Surrogate-model predictions

Formula & Theory & Remark & W$_{sep}$ [J m-2] \\
\hline
rock-salt TbAs (100) on top of cubic RuAl (110) & ML-estimated r2SCAN+rVV10 & - & 2.38 \\
cubic LaMg$_2$ (100) on top of tetragonal Ba$_3$TiS$_5$ (001) & ML-estimated r2SCAN+rVV10 & this method failed a lab check: work of separation & 1.02 \\
tetragonal SrHCl (001) on top of α-NdB$_3$O$_6$ (10$\bar{1}$) & ML-estimated r2SCAN+rVV10 & - & 0.32 \\
orthorhombic HfSi (001) on top of NaTl-type LiGa (110) & ML-estimated r2SCAN+rVV10 & - & 1.93 \\
orthorhombic Co$_2$Si (101) on top of TiSi$_2$ (001) [Fddd] & ML-estimated r2SCAN+rVV10 & - & 4.53 \\
tetragonal Hf$_3$Te$_2$ (001) on top of CsCl-type YbIn (100) & ML-estimated r2SCAN+rVV10 & - & 1.36 \\
tetragonal Nb$_4$N$_5$ (100) on top of orthorhombic Pt$_2$Ge$_3$ (100) & ML-estimated r2SCAN+rVV10 & - & 1.99 \\
tetragonal Ni$_2$B (211) on top of orthorhombic HfSi$_2$ (010) & ML-estimated r2SCAN+rVV10 & - & 4.14 \\
cubic LaMg$_2$ (111) on top of fcc Au (111) & ML-estimated r2SCAN+rVV10 & - & 3 \\
tetragonal AgInS$_2$ (110) on top of cubic CaSe (100) & ML-estimated r2SCAN+rVV10 & - & 0.68 \\
rhombohedral Al$_2$O$_3$ (0001) on top of β-BeO$_2$H$_2$ (101) & ML-estimated r2SCAN+rVV10 & - & 1.04 \\
hexagonal Hf (10$\bar{1}$0) on top of monoclinic As$_2$Te$_3$ (001) & ML-estimated r2SCAN+rVV10 & this method failed a lab check: work of separation & 3.18 \\
tetragonal WO$_3$ (001) on top of tetragonal BaO$_2$ (001) & ML-estimated r2SCAN+rVV10 & - & 0.41 \\
Fm-3m Rh2P(110) on Pm-3m VIr3(100) & ML-estimated r2SCAN+rVV10 & - & 4.92 \\
cubic YH$_2$ (110) on top of L12 VRh$_3$ (110) & ML-estimated r2SCAN+rVV10 & - & 3.63 \\
Fm-3m Ir(110) on Cmcm FeAl6(100) & ML-estimated r2SCAN+rVV10 & - & 5.45 \\
Fm-3m LaTe(100) on Pm-3m SrTl(100) & ML-estimated r2SCAN+rVV10 & - & 0.99 \\
perovskite GdScO$_3$ (100) on top of monoclinic NdS$_2$ (010) & ML-estimated r2SCAN+rVV10 & - & 1.11 \\
Pm-3m TiRu(100) on P21/m TaSe3(10-1) & ML-estimated r2SCAN+rVV10 & - & 2.84 \\
hexagonal Tm (10$\bar{1}$1) on top of tetragonal Mo$_3$B$_2$ (201) & ML-estimated r2SCAN+rVV10 & - & 3.8 \\
tetragonal MoO$_2$ (100) on top of hexagonal SrIn$_2$P$_2$ (0001) & ML-estimated r2SCAN+rVV10 & this method failed a lab check: work of separation & 1.42 \\
tetragonal YSi$_2$ (103) on top of cubic BaO (100) & ML-estimated r2SCAN+rVV10 & this method failed a lab check: work of separation & 0.87 \\
P6/mmm YB2(11-20) on P63/mmc V2AlC(0001) & ML-estimated r2SCAN+rVV10 & - & 3.65 \\
Im-3m Ir3Ge7(100) on Fd-3m MgRh2O4(100) & ML-estimated r2SCAN+rVV10 & this method failed a lab check: work of separation & 3.35 \\
Pm-3m Ni3Si(111) on P6422 TaSi2(0001) & ML-estimated r2SCAN+rVV10 & - & 4.98 \\
Au (001) bonded to B-terminated MoB$_2$ (0001) (rhombohedral MoB$_2$ structure) & ML-estimated r2SCAN+rVV10 & this method has passed no lab check, and failed one on pairs that react & 2.44 \\
α-W (100) on top of orthorhombic AuSn$_4$ (010) & ML-estimated r2SCAN+rVV10 & - & 3.17 \\
trigonal Zr$_5$Te$_6$ (10$\bar{1}$0) on top of cubic Ca (111) & ML-estimated r2SCAN+rVV10 & - & 1.52 \\
P6/mmm LaCu2(10-10) on Fddd Sc2Te3(001) & ML-estimated r2SCAN+rVV10 & this method failed a lab check: work of separation & 1.45 \\
hexagonal AlB$_2$ (10$\bar{1}$1) on top of monoclinic ScNbO$_4$ (110) & ML-estimated r2SCAN+rVV10 & this method failed a lab check: work of separation & 1.35 \\
orthorhombic Sr$_2$PdO$_3$ (001) on top of fluorite ThO$_2$ (110) & ML-estimated r2SCAN+rVV10 & - & 1.47 \\
tetragonal BiOF (001) on top of cubic GaP (110) & ML-estimated r2SCAN+rVV10 & - & 0.62 \\